Please note that all values here are machine-learned estimates of the indicated method's results, not actual calculations or measurements. Some random noise has been added.

When a vacancy whose nearest neighbours include one Ge and two Bi in silicon is treated with estimated HSE06, the total binding energy (energy released on assembling the neutral cluster from isolated neutral defects) is 4.3 eV.
Within estimated HSE06, the pair binding energy for the Ti-on-Ge substitution and a substitutional Ag atom side by side in Ge (Fd-3m) (remark: all defects neutral) comes to about 0.61 eV.
With the estimated HSE06 functional, the defect-defect binding energy for interstitial Cu next to a single Bi atom replacing Si in SiGe, ordered as zinc blende (the real alloy is random) (remark: all defects neutral) works out to 0.6 eV.
The estimated HSE06 number for the interstitial trapping energy of an extra Nb atom between lattice sites attached to the Sn3V complex in Ge (remark: all defects neutral) is 2.3 eV.
For the complex formed when an interstitial Fe atom joins a vacancy with three Zn on neighbouring lattice sites in Ge, the attachment energy (one extra neutral interstitial joining a neutral cluster, positive if bound) expected from estimated HSE06 is 1.9 eV.
This section concerns Ca on a host lattice site in the first coordination shell of Zn at a site normally held by Si in Si, whose neutral-state binding energy in estimated HSE06 is 1.7 eV.
If estimated HSE06 is used for Ru substituting for Ge and one Br atom in place of a host Si atom on neighbouring sites in SiGe, the resulting binding energy (separated minus paired, all defects neutral) is 1.9 eV.
